# Output of a DFT surrogate

[ML-r²SCAN+rVV10] B-terminated MgB2(10−14) with a Sb(0001) overlayer (remark: this method failed a lab check): work of separation = 0.8 J/m²
[an ML model of the study of a defect (r²SCAN+rVV10, against HSE06's band edges)] Sn3O4 (space group P21/c), Sb on Sn's site (remark: further charges may be stable): defect's formation energy in mid-gap, under the growth that favours it = 0.4 eV
[ML-DFT-HSE06] monoclinic K3Ac2NpSe6 (space group C2/m, monoclinic): estimated band gap = 2.4 eV
[ML-r²SCAN+rVV10] TiWOx glass (Ti:W = 85:15) (remark: a learned potential made the glass): Young's modulus = 100 GPa